Estimated by a model fitted to DFT

| crystal | theory | interface separation energy [J/m2] |
|---|---|---|
| cubic LuPd(110) on a cubic Ca(100) substrate | surrogate r2SCAN+rVV10 | 1.5 |
| hexagonal Mg(101̄0) on an orthorhombic BaAg₂(011) substrate | surrogate r2SCAN+rVV10 | 1.1 |